Estimates for ideal, clean interfaces

Li(110) on ZrSi2(001) (C49 structure) was studied in ML-predicted r2SCAN+rVV10 (remark: this method has passed no lab check, and failed one on pairs that react), where its interfacial cleavage energy equals 1.9 J/m².